None of the values below was calculated or measured; each is a machine-learned estimate of what the named method would yield. Some random noise has been added.

We consider Al on Si's site next to interstitial vanadium in diamond cubic Si (Fd-3m), for which the surrogate HSE06 hybrid DFT binding energy of the complex (neutral defects, > 0 is attractive) is about 1.90 eV.
According to surrogate HSE06 hybrid DFT, the binding energy (neutral pair relative to its separate neutral parts, positive if bound) for the first-neighbour pair formed by one O atom in place of a host Se atom and an adsorbed W atom in WSe2 monolayer equals about 0.3 eV.
With exchange and correlation described by surrogate HSE06 hybrid DFT, the complex binding energy for neutral defects (energy released on pairing) for Sc_i-Pt_Si in Si is 2.01 eV.
Using surrogate HSE06 hybrid DFT, we find that the E$_b$ (positive means attraction) for neutral pair from neutral constituents for Se on Si's site next to interstitial Fe in zinc-blende SiGe (F-43m, an ordered alloy) is 0.44 eV.
The surrogate r2SCAN meta-GGA data give the interfacial dopant segregation energy for YPd3 on Si(001) with interstitial Hf at the interface (remark: an idealized interface) as -2.26 eV.
The entry for zinc on the silicon site adjacent to zinc on the silicon site in zinc-blende SiGe (chemically ordered alloy) records the surrogate HSE06 hybrid DFT association energy (positive = bound) for neutral defects as 0.7 eV.
If surrogate HSE06 hybrid DFT is used for diamond-cubic germanium (Fd-3m) containing the B interstitial attached to a vacancy whose nearest neighbours include three In (remark: all defects neutral), the resulting binding energy of the added interstitial is 3.6 eV.
In the surrogate r2SCAN+rVV10 description of the interface between Pb(001) and RhSi(110) (FeSi type) containing 9.7e14 atoms/cm² of N (remark: this method has passed no lab check, and failed one on pairs that react), the relaxed film-substrate work of separation is 1.2 J/m2.
Result for B-terminated TaB2(0001) (aluminium diboride type) covered first with Ti at 3/4 monolayer coverage and then with Cu(001) (remark: this method has passed no lab check, and failed one on pairs that react), surrogate r2SCAN+rVV10 level, work of separation: about 4.5 J/m2.
